Estimated by a model fitted to DFT

Compound & Functional & Remark & Work of separation W_sep [J m-2] \\
\hline
tetragonal Zr₅Te₄(110) on orthorhombic BaZnF₄(110) & ML-predicted r2SCAN+rVV10 & this method failed a lab check: work of separation & 0.8 \\
rhombohedral KSmS₂(101̄4) on hexagonal BN(0001) & ML-predicted r2SCAN+rVV10 & - & 0.2 \\
hexagonal TaB₂(0001) on tetragonal Ir₃Si(001) & ML-predicted r2SCAN+rVV10 & - & 6.8 \\
monoclinic Ni₃Sn₄(100) on orthorhombic TiSi(110) & ML-predicted r2SCAN+rVV10 & - & 2.8 \\
P63/mmc Zn(10-10) on F-43m CdTe(100) & ML-predicted r2SCAN+rVV10 & this method failed a lab check: work of separation & 0.5 \\
orthorhombic V₂B₃(010) on fcc Al(110) & ML-predicted r2SCAN+rVV10 & - & 3.9 \\
rutile-type OsO₂(101)–Sr(001) interface & ML-predicted r2SCAN+rVV10 & this method has passed no lab check, and failed one on pairs that react & 2.2 \\
cubic HfN(100) on trigonal Sm₂O₂Se(011̄1) & ML-predicted r2SCAN+rVV10 & this method failed a lab check: work of separation & 1.7 \\
monoclinic Sr₂B₂O₅(001) on hexagonal AlN(112̄0) & ML-predicted r2SCAN+rVV10 & - & 1.4 \\
cubic Pd₃Sn(111) on cubic NdB₆(111) & ML-predicted r2SCAN+rVV10 & - & 2.5 \\
hexagonal Ru(0001) on rhombohedral PrAlO₃(0001) & ML-predicted r2SCAN+rVV10 & this method failed a lab check: work of separation & 1.4 \\
cubic Si(100) on tetragonal Cu₂HgSiTe₄(001) & ML-predicted r2SCAN+rVV10 & - & 1.2 \\
Ti-terminated 312 MAX-type Ti₃AlC₂(0001)–Ir(001) interface & ML-predicted r2SCAN+rVV10 & this method has passed no lab check, and failed one on pairs that react & 6.8 \\
hexagonal ZnS(0001)A [4H polytype] on trigonal SnSe₂(0001) & ML-predicted r2SCAN+rVV10 & - & 0.2 \\
cubic PbS(100) on tetragonal AgIn₅Se₈(001) & ML-predicted r2SCAN+rVV10 & - & 0.4 \\
Li(110) on ZnO(11−20) (wurtzite structure) & ML-predicted r2SCAN+rVV10 & this method failed a lab check: a work of adhesion's change between two substrates & 1.8 \\
rhombohedral YOF(011̄2) on cubic GaP(111)B & ML-predicted r2SCAN+rVV10 & - & 1 \\
B20 PdGa(110) on cubic TlBr(110) & ML-predicted r2SCAN+rVV10 & this method failed a lab check: work of separation & 0.9 \\
Fm-3m Ca(110) on Amm2 BaTiO3(100) & ML-predicted r2SCAN+rVV10 & this method failed a lab check: work of separation & 2.4 \\
orthorhombic SrRuO₃(100) on NaTl-type LiGa(110) & ML-predicted r2SCAN+rVV10 & - & 2 \\
tetragonal NbP(101) on rhombohedral InSe(0001) & ML-predicted r2SCAN+rVV10 & this method failed a lab check: work of separation & 0.7 \\
TaN(112̄0) (P6̄2m) on orthorhombic SnS(100) & ML-predicted r2SCAN+rVV10 & this method failed a lab check: work of separation & 0.6 \\
cubic TiN(100) on trigonal CaMg₂N₂(0001) & ML-predicted r2SCAN+rVV10 & this method failed a lab check: work of separation & 1.4 \\
bcc W(111) on hexagonal VB₂(101̄1) & ML-predicted r2SCAN+rVV10 & - & 4.4 \\
cubic BaSe(100) on pyrochlore La₂Sn₂O₇(100) & ML-predicted r2SCAN+rVV10 & - & 1.2 \\
Fm-3m PbS(111) on R-3 SbI3(0001) & ML-predicted r2SCAN+rVV10 & - & 0.3 \\
Fm-3m Pt(110) on P-3m1 Mg3Sb2(0001) & ML-predicted r2SCAN+rVV10 & this method failed a lab check: work of separation & 3.3 \\
hexagonal NbSi₂(0001) on hexagonal MnTe(0001) & ML-predicted r2SCAN+rVV10 & this method failed a lab check: work of separation & 1.2 \\
cubic YZn(100) on tetragonal MgF₂(101) & ML-predicted r2SCAN+rVV10 & this method failed a lab check: work of separation & 1.1 \\
Pm-3m BaMoO3(100) on P4/nmm LaCuOSe(102) & ML-predicted r2SCAN+rVV10 & this method failed a lab check: work of separation & 1.5 \\
Au(111) on ZrO2(100) (polar orthorhombic hafnia structure) & ML-predicted r2SCAN+rVV10 & this method failed a lab check: a work of adhesion's change between two substrates & 0.7 \\
Imma BaAg2(011) on Fm-3m SrO(100) & ML-predicted r2SCAN+rVV10 & this method failed a lab check: work of separation & 0.5 \\